Predictions of a model fitted to DFT

With ML-HSE06, we obtain for a vacancy on the P sublattice in Ca<sub>6</sub>P<sub>2</sub>NBr<sub>3</sub> in C2/m (remark: further charges may be stable) a transition level ε(1+/0) measured from the VBM of 2.47 eV.

With ML-r²SCAN+rVV10 with HSE06 band edges, we obtain for Au(111) on Li2O(111) (antifluorite structure) a Schottky barrier Φ<sub>n</sub> of 5.43 eV.

With ML-r²SCAN with HSE06 band edges, we obtain for SiGe (100) covered by PtIn<sub>2</sub> (remark: this method failed a lab check) a Schottky barrier Φ<sub>n</sub> of 0.83 eV.

With ML-HSE06 + spin-orbit coupling, we obtain for AlAsP (87.5% P)/GaAs, strained to AlAs (001) (remark: this method failed a lab check) a valence band offset ΔE<sub>v</sub> (positive if lower in GaAs) of -0.84 eV.

With an ML model of a dielectric-dependent hybrid + spin-orbit coupling, we obtain for La<sub>0.5</sub>Bi<sub>0.5</sub>Al<sub>0.25</sub>Sc<sub>0.75</sub>O<sub>3</sub>/CaSnO<sub>3</sub>, strained to LaAl<sub>0.5</sub>Ga<sub>0.5</sub>O<sub>3</sub> (001) (remark: this method failed a lab check) a conduction band offset ΔE<sub>c</sub> (positive if lower in La<sub>0.5</sub>Bi<sub>0.5</sub>Al<sub>0.25</sub>Sc<sub>0.75</sub>O<sub>3</sub>) of -0.04 eV.

Calculations on interstitial As in KNa5AlAs3 in C2/m with ML-r²SCAN+rVV10 with HSE06 band edges (remark: further charges may be stable) yield a transition level ε(1+/0) measured from the VBM of 0.37 eV.

Calculations on bilayer As2Te2S with ML-r²SCAN+rVV10 (remark: this method failed a lab check) yield an ideal work of separation of 0.326 J m⁻².

With ML-r²SCAN with hybrid band edges, we obtain for a-Ga<sub>2</sub>Zn<sub>2</sub>O<sub>5</sub> on top of 4H-SiC (remark: a learned potential made the glass; this method failed a lab check) an electron injection barrier of -1.35 eV.

With ML-HSE06, we obtain for Y2Rh4Ga3 in Cmce an estimated bandgap energy of 0.00 eV.

Calculations on the (001) facet of Al<sub>3</sub>V<sub>3</sub>Co<sub>19</sub>Pt<sub>6</sub> in Amm2 with ML-r2SCAN yield a surface energy of 1.86 J m⁻².

With ML-r2SCAN, we obtain for Sr<sub>2</sub>La<sub>9</sub>Mg<sub>6</sub>ZnCo<sub>2</sub> in R-3m a G of 15.3 GPa.

Calculations on FrGaCl3 in P-1 with ML-r²SCAN+rVV10 yield an electron effective mass m* of 1.39 m_e.